Estimates, from a fitted model

For each compound: ML-estimated melting point [K]; ML-estimated shear modulus μ [GPa]; ML-estimated bulk modulus K [GPa]; ML-estimated Young's modulus E [GPa]
LuBr$_3$ = 1227 9.2 18 24.0
OsTa = 3211 115 290 302
Na3AgBi3Rh3O11 = 1212 38.4 80 97
ZrFe = 1805 65 140 171
BrCl5 = 189 4.10 6.7 10.6
HgMnSi = 1011 41.0 68 106
TlTe$_2$ = 658 11.3 24 29.6
Mg$_3$LaBa$_3$H$_{15}$ = 1058 29.4 39 71
AlLiI$_4$ = 585 6.0 12 15.1
CoCrGeSbO$_7$ = 1702 88 180 225
PtHgCs$_4$Cl$_{10}$ = 743 6.3 13 16.4
LiYGeS4 = 1243 22.5 46 58
TeS$_3$ = 527 9.9 14 25.5
NaBa$_2$PSe$_5$ = 1187 14.7 29 37.2
Rb3NbFe3Cl14 = 736 8.3 17 21.5
NiCrGe = 1302 56 140 152
RhLa = 1487 20.2 79 57
Nd$_{10}$S$_{19}$ = 1874 41.6 80 102
Rh$_3$Bi$_2$O$_2$ = 1320 40.3 130 106
BeRbF$_3$ = 766 12.9 22 31.1
Zn$_3$Zr$_2$O$_6$ = 1780 59 160 156
Ta5C6 = 3651 213 330 501
IS = 350 5.3 9 13.7
PtEu = 1849 30.7 80 80
Ge7Se2 = 814 23.2 38 57
K$_2$LiSb = 958 9.1 17 22.5
Nb$_3$C = 2365 92 220 246
Sr2S = 1626 13.1 31 33.1
LuLiCl$_4$ (No. 88) = 873 12.1 32 31.6
TbGeAg$_2$ = 1409 36.7 90 98
Pb0.8In0.2Se = 1226 24.2 50 63
Zn$_4$Ti = 1168 51 100 137